Properties predicted by machine learning:

Crystal & Symmetry & Case & Method & Remark & Result \\
\hline
AuPF6 & Ia-3, No. 206 & - & ML-r2SCAN & - & effective hole mass 15 mₑ \\
Zr14B3MoCN5(1 1 1) surface & Cmmm, No. 65 & - & ML-r2SCAN & - & surface energy σ 2.2 J m⁻² \\
Ti9Hf2O4 & P-3c1 & (10-10) surface & ML-r2SCAN & - & surface energy σ 2.1 J m⁻² \\
BaBeGeSe4 & Ama2 & - & ML-r2SCAN & - & ε(0) 9 \\
In0.125Ga0.875As0.625P0.375/GaAs heterojunction on a (001) GaAs substrate & - & - & ML-HSE06 + SOC & this method failed a lab check & valence band offset (In0.125Ga0.875As0.625P0.375 relative to GaAs) -0.1 eV \\
β-Al1.5In0.5O3/β-AlIn0.25Ga0.75O3 heterojunction on a (010) β-Ga2O3 substrate & - & - & an ML model of a dielectric-dependent hybrid + SOC & this method failed a lab check & valence band offset (β-Al1.5In0.5O3 relative to β-AlIn0.25Ga0.75O3) -0.2 eV \\
amorphous La0.95Nb0.05O1.55 & - & - & ML-r2SCAN & a learned potential made the glass & static k value 27 \\
RhZr4P3 & P-6m2, No. 187 & - & ML-PBEsol & - & estimated bandgap 0.0 eV \\
Ni3Zr on amorphous Al2O3 & - & - & ML-r2SCAN & a learned potential made the glass & unrelaxed work of adhesion 2.2 J m⁻² \\
InF3 & Pnma & F migration by the interstitial mechanism, charge: -1, path: the easiest & ML-r2SCAN on a learned potential's paths & - & activation barrier for hopping 0.3 eV \\
SnIn2Lu(1 0 1) surface & P4/mmm, No. 123 & - & ML-r2SCAN & - & surface energy σ 0.6 J m⁻² \\
largely disordered Y3Mg/HfO2 stack & - & - & ML-r2SCAN & a learned potential made the glass & unrelaxed work of adhesion 3.9 J m⁻² \\
LaSb(100)/Sm2O2Se(01-11) Schottky contact & - & - & ML-r2SCAN+rVV10 with HSE06 band edges & this method failed a lab check; 4f levels left out & barrier height Φ_Bn 1.1 eV \\
Nd2RbS3(0001) surface & P6_3/mmc, No. 194 & - & ML-r2SCAN & - & work function 1.7 eV \\
KCrTeS4 & R-3 & (10-17) surface & ML-r2SCAN & - & surface energy σ 0.3 J m⁻² \\
CuSc3Se(1 3 0) surface & Cmcm, No. 63 & - & ML-r2SCAN+rVV10 & - & work function 3.5 eV \\
MgBa2C6O6N6 & R-3, No. 148 & Te substituting for N (Te_N) & ML-r2SCAN with HSE06 band edges & further charges may be stable & (+/0) defect level above the top of the valence band 3.9 eV \\
Pm-3m TaIr3(111) on Pmc21 AlBN2(100) [wurtzite (11-20)], fit 3 & - & - & ML-r2SCAN+rVV10 with HSE06 band edges & this method failed a lab check & barrier height Φ_Bn 2.9 eV \\
Ba in the Al matrix (T = 500 K) & - & - & ML-r2SCAN & - & free energy change per solute atom on segregation from the bulk to grain boundaries -2.3 eV \\
AgPaVS4 & Imma & (011) surface & ML-r2SCAN+D4 & - & ionization potential 4.7 eV \\
Sc2Te3 & P-31c & - & ML-r2SCAN & - & enthalpy of formation -1.4 eV per atom \\
Na4Cu6As4PbS13 & P-42_1c, No. 114 & - & ML-r2SCAN+rVV10 & - & compression modulus 46 GPa \\
TaPbRbS4(1 1 1) surface & P2_1/m, No. 11 & from the bulk band edges & ML-HSE06 & - & ionization potential 6.0 eV \\
Ti2O3F2 & Cmmm, No. 65 & - & ML-r2SCAN+U & - & effective hole mass 1.5 mₑ \\